# Predictions of a model fitted to DFT for materials that may not exist (not first-principles results)

Within ML-DFT (r2SCAN), ThMnCo7Ge7 (space group P6/mmm) is found to have a plasma frequency of 2.69 eV.
Within ML-DFT (r2SCAN), melt-quenched amorphous SiC0.282 (mass density 2.199 g cm⁻³) (remark: a learned potential made the glass) is found to have a static dielectric constant of 16.8.
Within ML-DFT (PBEsol), the (012) face of V3BN (space group No. 63) is found to have a surface energy of 2.91 J/m².
LaYO3 (001) with an InAs (110) overlayer was studied in ML-r²SCAN+rVV10 with HSE06 band edges, where its valence offset (film less substrate) equals 2.16 eV.
bilayer GeF4 was studied in ML-r²SCAN+rVV10 (remark: this method failed a lab check), where its work of separation equals 0.318 J/m².
SrZn3Te4 (space group P21) was studied in ML-r²SCAN+rVV10, where its bulk modulus equals 38.2 GPa.
Nb3Pd7W5Au2 (space group No. 2) was studied in ML-DFT (r2SCAN), where its estimated band gap equals 0.00 eV.
Within ML-DFT (r2SCAN), the neutral oxygen vacancy (V_O) in Sr2Bi2Zn2OF2 (space group No. 139) (O-rich) is found to have a defect formation energy of 4.64 eV.
AgMgAlSe3 (space group No. 21) was studied in ML-hybrid DFT (HSE06), where its estimated band gap equals 2.42 eV.
Within ML-r²SCAN+rVV10, Pa-3 SrN2O6(100) on I-42d ZnSnSb2(100) (remark: this method failed a lab check) is found to have a work of separation of 0.21 J/m².
Within ML-r²SCAN+rVV10, NaErBr4 (space group No. 13) (at 300 K) is found to have an isotopically pure lattice thermal conductivity of 0.62 W/(m K).
Molybdenum at the arsenic position (Mo_As) in Cd2Ge2As3P (space group No. 5) was studied in ML-r²SCAN+rVV10 with HSE06 band edges (remark: further charges may be stable), where its transition level above valence band (0/-1) equals 0.59 eV.
Rb2Na(O2)4 (space group No. 12) was studied in ML-DFT (r2SCAN), where its shear modulus equals 9.1 GPa.
Ti3AlC2 (0001)/InPS4 (100) was studied in ML-r²SCAN+rVV10 with HSE06 band edges (remark: this method failed a lab check), where its electron barrier equals 1.80 eV.
CdSiAg2Te5S2 (space group No. 18) was studied in ML-r²SCAN+rVV10, where its hole mass equals 0.79 m_e.
Within ML-DFT (r2SCAN), K2W2O7 (space group P-1) (at 300 K) is found to have an isotopically pure lattice thermal conductivity of 1.09 W/(m K).